{"compound": "BiCeK₂Te₄", "space_group": "#10", "method": "ML-r2SCAN+rVV10", "electron effective mass [electron masses]": 0.64}
{"compound": "Mo(PO4)2", "space_group": "P-3m1", "method": "ML-r2SCAN+rVV10", "electron effective mass [electron masses]": 0.92}
{"compound": "C₂₀H₃₂ZnN₆O₁₂", "space_group": "#2", "method": "ML-r2SCAN+rVV10", "electron effective mass [electron masses]": 9.8}
{"compound": "Cl₆RbTa", "space_group": "#15", "method": "ML-r2SCAN+rVV10", "electron effective mass [electron masses]": 3.8}
{"compound": "LiSr3OsO6", "space_group": "R-3c", "method": "ML-r2SCAN meta-GGA", "electron effective mass [electron masses]": 5.1}
{"compound": "Pt₃Rb₂S₆Sn", "space_group": "#164", "method": "ML-r2SCAN meta-GGA", "electron effective mass [electron masses]": 0.59}
{"compound": "Cl₂₉Dy₂In₉Na₂Se₃", "space_group": "#2", "method": "ML-r2SCAN+rVV10", "electron effective mass [electron masses]": 0.65}
{"compound": "BCsNpS₄", "space_group": "#11", "method": "ML-r2SCAN, without spin-orbit coupling, over all directions", "electron effective mass [electron masses]": 7.3}
{"compound": "LiO", "space_group": "P21/c", "method": "ML-r2SCAN meta-GGA", "electron effective mass [electron masses]": 1.30}
{"compound": "BCsLi₂S₃", "space_group": "#62", "method": "ML-r2SCAN+rVV10", "electron effective mass [electron masses]": 1.77}
{"compound": "Cs3OsO6", "space_group": "P63/mmc", "system": "carriers: both", "method": "ML-HSE06 with spin-orbit coupling where it matters, over all directions", "electron effective mass [electron masses]": 7.0}
{"compound": "C3H4CuP3I", "space_group": "P21/c", "method": "ML-r2SCAN+rVV10", "electron effective mass [electron masses]": 2.59}